These calculated values have been blurred a little, so none is exact

Calculations on Ge diffusing interstitially in Al$_5$O$_{12}$Y$_3$ (space group #230) (garnet, net charge +4) with approximate HSE06 (remark: r2SCAN's barrier changed by -0.59 eV from the smaller supercell to the larger, so it may not be converged in the cell's size; In r2SCAN a form with the displaced host atom further from the guest, or the host further rearranged, lies up to 0.6 eV below the lowest compact form) yield a ΔE$_m$ for 3D migration of 1.11 eV.
With approximate r2SCAN, we obtain for Mn diffusing interstitially in SeZn (space group #216) (zinc-blende, doubly positive, unpaired electrons: 5) a ΔE$_m$ for 3D migration of 0.4 eV.
Calculations on vacancy-assisted diffusion of substitutional Ag on Ta sites in CTa (space group #225) (rock-salt) with approximate r2SCAN (remark: The lowest form has the vacancy as far from the guest as the definition allows, so they may repel, and be kept together only by the definition) yield a ΔE$_m$ for 3D migration of 4.83 eV.
Calculations on Au diffusing interstitially in TeZn (space group #216) (zinc-blende, singly negative) with approximate r2SCAN yield a ΔE$_m$ for 3D migration of 0.65 eV.
Calculations on P diffusing interstitially in CaF$_2$ (space group #225) (fluorite-type, singly negative) with approximate r2SCAN yield a migration barrier in the (1 1 1) plane of 0.01 eV.
Calculations on vacancy-assisted diffusion of substitutional Mn on Ag sites in Ag (space group #225) (fcc) with approximate r2SCAN yield a ΔE$_m$ for 3D migration of 0.35 eV.
With approximate r2SCAN, we obtain for Mg diffusing interstitially in SZn (space group #216) (zinc-blende, doubly positive) a ΔE$_m$ for 3D migration of 0.67 eV.
Calculations on Ga diffusing interstitially in Si (space group #227) (diamond-cubic, singly positive) with approximate r2SCAN yield a ΔE$_m$ for 3D migration of 1.56 eV.
With approximate r2SCAN, we obtain for Ar diffusing interstitially in FOY (space group #166) (rhombohedral, net charge 0) a migration barrier in the (0 0 1) plane of 0.65 eV.
With approximate r2SCAN, we obtain for P migration by the interstitial mechanism in LaAlO3 (space group R-3c) (rhombohedral, charge -1) (remark: r2SCAN's barrier changed by -0.32 eV from the smaller supercell to the larger, so it may not be converged in the cell's size) a ΔE$_m$ for 3D migration of 1.34 eV.
With approximate r2SCAN, we obtain for Au diffusing interstitially in GaN (space group #186) (wurtzite, singly positive) a migration barrier in the (0 0 1) plane of 0.52 eV.
With approximate r2SCAN, we obtain for Si diffusing interstitially in AsGa (space group #216) (zinc-blende, doubly positive) a ΔE$_m$ for 3D migration of 1.26 eV.
Calculations on Ar diffusing interstitially in BN (space group #216) (zinc-blende, net charge 0) with approximate r2SCAN yield a ΔE$_m$ for 3D migration of 1.35 eV.
With approximate r2SCAN, we obtain for P migration by the interstitial mechanism in ZnO (space group P63mc) (wurtzite, charge +3) (remark: In r2SCAN a form with the displaced host atom further from the guest, or the host further rearranged, lies up to 0.3 eV below the lowest compact form; At the lowest form or the saddle a carrier is only weakly bound, and spreads over much of the supercell) a migration barrier in the (0 0 1) plane of 1.33 eV.
Calculations on S diffusing interstitially in La$_2$O$_3$ (space group #164) (hexagonal, doubly negative) with approximate r2SCAN (remark: In r2SCAN a form with the displaced host atom further from the guest, or the host further rearranged, lies up to 1.2 eV below the lowest compact form; The lowest form's or the saddle's largest moves, in the smaller cell and then in HSE06, add up to over 0.8 Å, so HSE06's value is less sure) yield a migration barrier in the (0 0 1) plane of 1.31 eV.
With approximate HSE06, we obtain for Ta diffusing interstitially in HfO$_2$ (space group #14) (monoclinic, doubly positive, unpaired electrons: 1) a migration energy (E$_m$) parallel to [1 0 1] of 2.72 eV.
Calculations on Mn diffusing interstitially in GaP (space group #216) (zinc-blende, doubly positive, unpaired electrons: 5) with approximate r2SCAN yield a ΔE$_m$ for 3D migration of 0.9 eV.
Calculations on vacancy-assisted diffusion of substitutional Sn on Si sites in CSi (space group #186) (4H, doubly negative, unpaired electrons: 2) with approximate r2SCAN yield a migration barrier in the (0 0 1) plane of 3.36 eV.
With approximate r2SCAN, we obtain for Ca diffusing interstitially in O$_3$Y$_2$ (space group #206) (bixbyite, doubly positive) a ΔE$_m$ for 3D migration of 1.41 eV.
Calculations on Pt diffusing interstitially in InP (space group #216) (zinc-blende, singly positive, unpaired electrons: 1) with approximate HSE06 yield a ΔE$_m$ for 3D migration of 0.67 eV.
With approximate r2SCAN, we obtain for B migration by the interstitial mechanism in SrTiO3 (space group I4/mcm) (tetragonal, charge +3) a ΔE$_m$ for 3D migration of 1.75 eV.
Calculations on Ag migration by the interstitial mechanism in GaSb (space group F-43m) (zinc-blende, charge +1) with approximate r2SCAN yield a ΔE$_m$ for 3D migration of 0.85 eV.
Calculations on Na diffusing interstitially in GaInO$_4$Zn (space group #10) (ordered crystalline, singly positive) with approximate HSE06 yield a migration energy (E$_m$) parallel to [0 1 0] of 0.54 eV.
With approximate r2SCAN, we obtain for Ge diffusing interstitially in MgO (space group #225) (rock-salt, doubly positive) a ΔE$_m$ for 3D migration of 2.26 eV.